Approximate values: calculated results with some random noise added.

The approximate r2SCAN (Ansatz, on a learned potential's structure, coarse mesh) E_seg per defect for a Σ = 13 (510) molybdenum grain boundary with C inserted into interstice 1 is about -2.54 eV.
For migration of the Cu(Ir)–V(Ir) pair in Ir, we find the approximate r2SCAN energy of the highest-lying transition state in which the impurity atom moves to be 0.61 eV.
Property: (2+/0) transition level above the valence band; system: a sulfur–sulfur defect pair (S(P)–S(P)) in GaP (remark: the host may rearrange around S_P–S_P(0)); approximate r2SCAN value: about 2.0 eV.
With approximate r2SCAN+rVV10 with HSE06 band edges, the CBO (ZrSSe relative to MoSi2N4) for the 2D heterostructure ZrSSe/MoSi2N4 is -1.64 eV.
Next is a carbon–yttrium defect pair (C(O)–Y(Hf)) in polar orthorhombic HfO2 (Pca2_1), where approximate r2SCAN puts the (1+/0) donor level above the valence band at about 1.84 eV.
As for cubic La2O3(110) on a rhombohedral BaTiO3(11-20) substrate, the CBO (La2O3 relative to BaTiO3) with approximate r2SCAN+rVV10 with HSE06 band edges comes out at about 1.75 eV.
We report the approximate PBE0 (1-/2-) double acceptor level above the valence band for a silicon–titanium defect pair (Si(Al)–Ti(Al)) in AlN (remark: at or just beyond a band edge in HSE06) as 6.0 eV.
Our approximate r2SCAN estimate of the shift in band alignment of InAs with respect to GaSb for phosphorus occupying the antimony site at the boundary between the InAs layer and the underlying GaSb(001) (1.33×10¹⁴/cm²) is 0.03 eV.
Approximate r2SCAN impurity segregation energy (interface minus bulk GaN) for Zn in place of Al or Ga at the interface of Al0.25Ga0.75N on GaN(0001) (2.85×10¹⁴ per cm²): 0.04 eV.
Approximate r2SCAN+rVV10 with HSE06 band edges predicts the Schottky barrier to the valence band for the tetragonal Hf5Te4(110)/monoclinic HfS3(001) contact (remark: this method failed a lab check: a barrier's change between two metals on one substrate) to be 1.9 eV.
The table lists the approximate HSE06 (2-/4-) transition level above the valence band for a vacancy–hydrogen defect pair (V(Al)–H(i)) in sapphire (Al2O3) (remark: the host may rearrange around v_Al–H_i(-4); v_Al–H_i(-4) may not be converged) as about 7.07 eV.
Q: What is the approximate HSE06+SOC CBO (Al0.125Ga0.875As0.9375P0.0625 relative to GaAs) for the junction between GaAs and Al0.125Ga0.875As0.9375P0.0625 grown on GaAs(001)? A: -0.2 eV.
Using approximate r2SCAN, we find that the relative energy of the most stable configuration found at 3.79 Å separation (q = +1, closest pair set to zero) for N on O's site next to Sn on Zn's site in wurtzite ZnO (P63mc) is 0.93 eV.
Within the approximate HSE06 approximation, the metastable (2+/1+) double donor level below the conduction band for a germanium–vacancy defect pair (Ge(La)–V(O)) in A-La2O3 takes the value 3.5 eV.
The approximate r2SCAN value of the impurity segregation energy (interface minus bulk In0.5Al0.5P) for S in place of P at the interface of In0.5Al0.5P on In0.5Ga0.5P(001) (1.55×10¹⁴ per cm²) is about 0.00 eV.
Approximate HSE06 predicts the binding energy of the complex (neutral pair from neutral constituents, positive = bound) for C on Si's site next to interstitial F in α-quartz SiO2 (P3221) (remark: C_Si–F_i(0) can rearrange into a lower defect; C_Si–F_i can rearrange into a lower defect; F_i can rearrange into a lower defect) to be 0.90 eV.
The predicted migration energy for two-dimensional diffusion in the (0 0 1) plane for diffusion of interstitial gold in bulk 2H-WSe2 (+1 charge state) (remark: r2SCAN's barrier changed by -0.12 eV from the smaller supercell to the larger, so it may not be converged in the cell's size), using approximate HSE06, is 0.2 eV.
